The following values are all machine-learning estimates of the named functional's results, rather than calculations or measurements. Some random noise has been added.

The interface segregation energy (referenced to the dopant inside the semiconductor, negative if the best interface site attracts it) for an interstitial Cr atom at the junction of CoSi2 and Ge (001) (remark: an idealized interface), according to estimated r²SCAN, is -3.62 eV.
Entry for substitutional Te at the interface of VGe2 (CrSi2 type) on Ge (110) (remark: an idealized interface): estimated r²SCAN interfacial segregation energy (energy at the preferred interface site, taking the semiconductor interior as zero) = about -2.98 eV.
Within estimated r²SCAN, the segregation energy (minimum dopant energy over interface sites minus its energy within the semiconductor) for the CoSi2/Ge (111) interface with substitutional Sn on the Ge site (remark: an idealized interface) comes to -0.3 eV.
When the F interstitial placed at the VSi2-on-Ge (111) interface (remark: an idealized interface) is treated with estimated r²SCAN, the interfacial dopant segregation energy is about -0.79 eV.
In the case of Ni at an interstitial site at an interface site in the Sr/Si (110) stack (remark: an idealized interface), the bulk-to-interface transfer energy (dopant energy at the best interface site minus that in the semiconductor) from estimated r²SCAN is -1.37 eV.
Our estimated r²SCAN estimate of the segregation energy (negative when the best interface site is more stable than a site inside the semiconductor) for Os on SiGe (001) with the Nb interstitial at the interface (remark: an idealized interface) is -2.15 eV.
The estimated r²SCAN segregation energy (final minus initial energy as the dopant leaves the semiconductor interior for the best interface site) for substitutional P on the Si site in the interfacial region of amorphous Al2Mg2O5/Si (001) (remark: an idealized interface; a learned potential made the glass) is about -0.3 eV.
For the interface segregation energy for the amorphous HfO2/Si (001) heterointerface hosting a single Te atom replacing Si (remark: an idealized interface; a learned potential made the glass), the estimated r²SCAN value is -0.49 eV.
For TaB2 on Si (110) with O at an interstitial site at the interface (remark: an idealized interface), we find the estimated r²SCAN segregation energy to be about 0.54 eV.
In this work, the best-site segregation energy for interstitial Ni at the interface of SiGe (110) with an overlayer of Rh2P (relaxed from COD 1539071) (remark: an idealized interface) at the estimated r²SCAN level is about -1.5 eV.
For an interface between Sr5Ge3 (relaxed from COD 8101451) and Ge (110) containing the Al-on-Ge substitution (remark: an idealized interface), the dopant segregation energy (positive if the dopant prefers the semiconductor interior to every interface site) expected from estimated r²SCAN is -0.7 eV.
The value we adopt for the estimated r²SCAN solute segregation energy (energy with the dopant at its preferred interface site less that with it in the semiconductor) of one H atom in an interstitial position at the interface of Ge (110) with an overlayer of Pt (remark: an idealized interface) is about -1.0 eV.
Going by estimated r²SCAN, the energy of segregation (dopant at the optimal interface site minus dopant in the semiconductor) for the S-on-Si substitution at the interface of SiGe (001) with an overlayer of WSi2 (remark: an idealized interface) should be about -2.53 eV.
Density functional theory with estimated r²SCAN puts the dopant segregation energy for CaGe2 on Si (111) with an extra Ti atom between lattice sites at the interface (remark: an idealized interface) at -0.3 eV.
The solute segregation energy (energy with the dopant at its preferred interface site less that with it in the semiconductor) obtained with estimated r²SCAN for Ti3Cu4 (relaxed from COD 1525233) on Si (001) with Al occupying one Si site at the interface (remark: an idealized interface) is about -0.90 eV.
Method: estimated r²SCAN; property: interfacial segregation energy (energy at the preferred interface site, taking the semiconductor interior as zero); structure: In on the Si sublattice at the interface between Sc5Si3 and SiGe (001) (remark: an idealized interface); value: -1.4 eV.
The table lists the estimated r²SCAN interface segregation energy (lowest-energy interface site minus semiconductor bulk site) for the Sc interstitial at the Ge (001) face beneath a layer of Er5Si3 (remark: an idealized interface) as -2.9 eV.
